Predictions of a model fitted to DFT for known or invented materials

With ML-r2SCAN+rVV10, we obtain for bilayer MgCd3Cl2(OH)6 (remark: this method failed a lab check) a separation work of 0.466 J/m².